Estimated by a model fitted to DFT

surrogate HSE06 predicts that Hf on La's site next to Te on O's site in A-La2O3 (remark: shallow levels aren't counted) has a CBM-referenced depth of ε(-1/-3) of 0.08 eV.

ML-HSE06 predicts that a nearest-neighbor pair of a Zr_Si substitution and K substituting for Si in Si2N2O in Cmc21 (remark: shallow levels aren't counted) has a transition level below conduction band (0/-1) of 5.18 eV.